The following values are all machine-learning estimates of the named functional's results, rather than calculations or measurements. Some random noise has been added.

Going by estimated HSE06, the trapping energy (energy released when the neutral cluster binds one more neutral interstitial) for an interstitial C atom attached to the Be3V cluster in Si should be 3.6 eV.
For a system consisting of the nearest-neighbour pair of a single Mn interstitial and Cr occupying one Ge site in SiGe (F-43m), the estimated HSE06 neutral-pair binding energy is 2.06 eV.
Evaluating the pair dissociation energy (energy needed to split the neutral pair into isolated neutral defects) for a single O interstitial and substitutional S on the Si site in adjacent positions in the SiGe, ordered as zinc blende (the real alloy is random) lattice with estimated HSE06 gives 0.74 eV.
The short answer is that the estimated HSE06 pair binding strength (energy by which the neutral pair lies below its separate neutral constituents) for a defect pair in Si (Fd-3m) with interstitial vanadium next to F at a site normally held by Si is 2.6 eV.
System: an extra Al atom between lattice sites and the Au-on-Ge substitution on neighbouring sites in SiGe, ordered as zinc blende (the real alloy is random); functional: estimated HSE06; association energy (energy released on pairing, with all species neutral): 2.1 eV.
Checked the estimated HSE06 binding energy (energy released when two neutral defects form a neutral pair) for the nearest-neighbour pair of W occupying one Ge site and the Nb interstitial in SiGe and got about 1.9 eV.
